# Estimates from a network trained on simulations for known or invented materials

Formula, Method, Remark, Predicted Tauc gap [eV]
non-crystalline Ba₄₀Se₃₅Si₂₅, ML-r2SCAN with HSE06's shift, a learned potential made the glass; this method failed a lab check, 2.18
"non-crystalline ZrO₂-TiO₂-La₂O₃ (31.4 mol% TiO₂ and 8.1 mol% La₂O₃, balance ZrO₂)", ML-r2SCAN with HSE06's shift, a learned potential made the glass; this method failed a lab check, 4.46
"non-crystalline Al₂O₃-HfO₂-Nb₂O₅ (32.4 mol% Al₂O₃ and 2.7 mol% Nb₂O₅, balance HfO₂)", ML-r2SCAN with HSE06's shift, a learned potential made the glass; this method failed a lab check, 4.72
amorphous Al97La3 oxide, ML-r2SCAN with HSE06's shift, a learned potential made the glass; this method failed a lab check, 6.05